Machine-learning estimates, not calculations

According to estimated HSE06, Ta on Zr's site next to Ti on Zr's site in monoclinic ZrO2 (remark: shallow levels aren't counted) has a 0/-1 ionization level above the VBM of 4.75 eV. At the surrogate HSE06 level, interstitial C as a nearest neighbour of the Na_Hf substitutional defect in baddeleyite-type HfO2 (remark: shallow levels aren't counted) shows a thermodynamic charge transition level (+3/+1) from the valence band of 0.68 eV. At the ML-HSE06 level, substitutional P on the Si site paired with a vacant C site at nearest-neighbour distance in 4H-SiC (remark: shallow levels aren't counted) shows a thermodynamic 0/-1 level above the valence band of 2.29 eV.